GaMnAsO6 (P312)
functional: ML-r2SCAN, quasi-harmonic to first order
r2SCAN-calculated average linear thermal expansivity at T = 300 K: 6.0 ppm/K

BSb (R3m)
functional: ML-r2SCAN+rVV10, quasi-harmonic to first order
r2SCAN-calculated average linear thermal expansivity at T = 300 K: 4.8 ppm/K

hafnium platinum silicide (HfPtSi) (Pnma)
functional: ML-r2SCAN, quasi-harmonic to first order
r2SCAN-calculated average linear thermal expansivity at T = 300 K: 7.9 ppm/K

yttrium zinc selenide (Y2Zn2Se) (R-3m)
functional: ML-r2SCAN+rVV10, quasi-harmonic to first order
r2SCAN-calculated average linear thermal expansivity at T = 300 K: 12.8 ppm/K

Mg4AgAu3 intermetallic (R-3m)
functional: ML-r2SCAN, quasi-harmonic to first order
r2SCAN-calculated average linear thermal expansivity at T = 300 K: 19.4 ppm/K

La3VBi2O9 (P21/c)
functional: ML-r2SCAN, quasi-harmonic to first order
r2SCAN-calculated average linear thermal expansivity at T = 300 K: 8.7 ppm/K

YNbO3 (P21/c)
functional: ML-r2SCAN+U
αV/3 at 300 K: 6.4 ppm/K

scandium aluminum silicide (ScAlSi) (Cmcm)
functional: ML-r2SCAN, quasi-harmonic to first order
r2SCAN-calculated average linear thermal expansivity at T = 300 K: 11.0 ppm/K

tantalum palladium phosphide (Ta5Pd4P4) (I4/m)
functional: ML-r²SCAN
αV/3 at 300 K: 8.6 ppm/K

Li3NpUS6 (R3)
functional: ML-r²SCAN
αV/3 at 300 K: 18.2 ppm/K

yttrium chromium germanide (YCrGe3) (P6_3/mmc)
functional: ML-r²SCAN
αV/3 at 300 K: 15.4 ppm/K

scandium chromium sulfide (ScCr4S8) (R-3m)
functional: ML-r2SCAN, quasi-harmonic to first order
r2SCAN-calculated average linear thermal expansivity at T = 300 K: 11.2 ppm/K

thallium tantalum oxide (TlTa3O8) (P2_1/c)
functional: ML-r2SCAN, quasi-harmonic to first order
r2SCAN-calculated average linear thermal expansivity at T = 300 K: 5.8 ppm/K

cobalt monogermanide (P2_13)
functional: ML-r²SCAN
αV/3 at 300 K: 14.7 ppm/K

SNAS (NbAl3Sr3Si2O14)
functional: ML-r2SCAN+U
αV/3 at 300 K: 6.8 ppm/K

calcium aluminum tin arsenide (CaAl4SnAs18) (I4/mmm)
functional: ML-r2SCAN+rVV10
αV/3 at 300 K: 11.4 ppm/K

barium rhodium arsenide (BaRh2As2) (I4/mmm)
functional: ML-r²SCAN
αV/3 at 300 K: 13.6 ppm/K

cobalt vanadium boride (CoVB) (P4/mbm)
functional: ML-r2SCAN, quasi-harmonic to first order
r2SCAN-calculated average linear thermal expansivity at T = 300 K: 6.8 ppm/K

FeSrAsO (Cmc2_1)
functional: ML-r²SCAN
αV/3 at 300 K: 10.8 ppm/K

Sc3Ag3Sn4 intermetallic (I-43d)
functional: ML-r2SCAN, quasi-harmonic to first order
r2SCAN-calculated average linear thermal expansivity at T = 300 K: 16.8 ppm/K

strontium tungsten oxide (Sr3W2O9) (R-3c)
functional: ML-r²SCAN
αV/3 at 300 K: 18.3 ppm/K

elemental nitrogen (P6_3/mmc)
functional: ML-r2SCAN+rVV10
αV/3 at 300 K: 30.8 ppm/K

Al3O3P (P6_3/m)
functional: ML-r2SCAN, quasi-harmonic to first order
r2SCAN-calculated average linear thermal expansivity at T = 300 K: 2.3 ppm/K

BaMg2O3 (C2221)
functional: ML-r2SCAN, quasi-harmonic to first order
r2SCAN-calculated average linear thermal expansivity at T = 300 K: 10.5 ppm/K

Fe2CaAsP (I4mm)
functional: ML-r2SCAN, quasi-harmonic to first order
r2SCAN-calculated average linear thermal expansivity at T = 300 K: 13.8 ppm/K

Sc4Pt2Y intermetallic (R-3m)
functional: ML-r2SCAN, quasi-harmonic to first order
r2SCAN-calculated average linear thermal expansivity at T = 300 K: 10.5 ppm/K

lanthanum zinc iron germanide (LaZn2Fe2Ge5) (P6_3/mmc)
functional: ML-r²SCAN
αV/3 at 300 K: 14.2 ppm/K

zinc lithium oxide (Zn2Li3O5) (Cmmm)
functional: ML-r²SCAN
αV/3 at 300 K: 20.3 ppm/K

lutetium orthoaluminate (P1)
functional: ML-r2SCAN, quasi-harmonic to first order
r2SCAN-calculated average linear thermal expansivity at T = 300 K: 6.5 ppm/K

yttrium tungsten oxide (Y6WO12) (R-3)
functional: ML-r²SCAN
αV/3 at 300 K: 7.9 ppm/K

LiAu4InBi6 (P-42m)
functional: ML-r2SCAN, quasi-harmonic to first order
r2SCAN-calculated average linear thermal expansivity at T = 300 K: 17.2 ppm/K

platinum dialuminide (P4/nmm)
functional: ML-r²SCAN
αV/3 at 300 K: 9.2 ppm/K